Output of a DFT surrogate for known or invented materials (not first-principles results)

Cs2Rb3ReO6 [C2/m] by ML-r2SCAN shifted to the HSE06 gap → birefringence at long wavelengths 0.029
rhombohedral rubidium yttrium uranium oxide (Rb₃Y₃UO₈) [R3̄m, #166] by ML-r2SCAN+rVV10 shifted to the HSE06 gap → birefringence at long wavelengths 0.102
triclinic potassium lithium cadmium fluoride (K₁₃LiCd₂F₁₈) [P1̄, #2] by ML-r2SCAN shifted to the HSE06 gap → birefringence at long wavelengths 0.0016
orthorhombic NaAuH₂F₈ [Cccm, #66] by ML-r2SCAN+U shifted to the HSE06 gap → birefringence at long wavelengths 0.117
orthorhombic gold chromium tin sulfide (AuCrSnS₃) [Cmcm, #63] by ML-r2SCAN shifted to the HSE06 gap → birefringence at long wavelengths 0.28
trigonal calcium magnesium tin fluoride (CaMgSnF₆) [P312, #149] by ML-r2SCAN shifted to the HSE06 gap → birefringence at long wavelengths 0.0065
tetragonal manganese cadmium mercury sulfide (Mn₂CdHgS₄) [P4/mbm, #127] by ML-r2SCAN shifted to the HSE06 gap → birefringence at long wavelengths 0.043
BaTa2V4PbO16 [P-1] by ML-r2SCAN shifted to the HSE06 gap → birefringence at long wavelengths 0.085
Na3Ta(O2)4 [Ima2] by ML-r2SCAN shifted to the HSE06 gap → birefringence at long wavelengths 0.079
rhombohedral Ba₁₃SnSbAsP₉ [R3m, #160] by ML-r2SCAN+rVV10 shifted to the HSE06 gap → birefringence at long wavelengths 0.118
monoclinic Ba₃GeBi₂Au₂Se₈S [C2/c, #15] by ML-r2SCAN+rVV10 shifted to the HSE06 gap → birefringence at long wavelengths 0.150
hexagonal rubidium tin phosphide (RbSnP) [P6₃mc, #186] by ML-r2SCAN+rVV10 shifted to the HSE06 gap → birefringence at long wavelengths 0.35
NaRhO2 [R-3m] by ML-r2SCAN shifted to the HSE06 gap → birefringence at long wavelengths 0.35
GaOF [R-3m] by ML-r2SCAN shifted to the HSE06 gap → birefringence at long wavelengths 0.038
rhombohedral Ti₄V₃SbAs₆O₂₈ [R3, #146] by ML-r2SCAN+U shifted to the HSE06 gap → birefringence at long wavelengths 0.079
monoclinic strontium pyrophosphate (Sr₂P₂O₇) [P2₁/c, #14] by ML-r2SCAN shifted to the HSE06 gap → birefringence at long wavelengths 0.0138
monoclinic RuC₂N₆H₁₂F₆ [C2/m, #12] by ML-r2SCAN+rVV10 shifted to the HSE06 gap → birefringence at long wavelengths 0.155
BaInAlTe4 [P4/nbm] by ML-r2SCAN+rVV10 shifted to the HSE06 gap → birefringence at long wavelengths 0.212
tetragonal cesium strontium arsenide (CsSrAs) [P4/nmm, #129] by ML-r2SCAN+rVV10 shifted to the HSE06 gap → birefringence at long wavelengths 0.0254
orthorhombic potassium calcium rhodium oxide (KCa₂RhO₄) [Cmmm, #65] by ML-r2SCAN shifted to the HSE06 gap → birefringence at long wavelengths 0.231
monoclinic K₂LiBN₂ [C2/m, #12] by ML-r2SCAN shifted to the HSE06 gap → birefringence at long wavelengths 0.189
monoclinic Sb₃O₄F [P2/c, #13] by ML-r2SCAN shifted to the HSE06 gap → birefringence at long wavelengths 0.087
rhombohedral rubidium lithium aluminum fluoride (Rb₂LiAlF₆) [R3̄m, #166] by ML-r2SCAN shifted to the HSE06 gap → birefringence at long wavelengths 0.0018
orthorhombic K₃WS₃N [Pmn2₁, #31] by ML-r2SCAN shifted to the HSE06 gap → birefringence at long wavelengths 0.058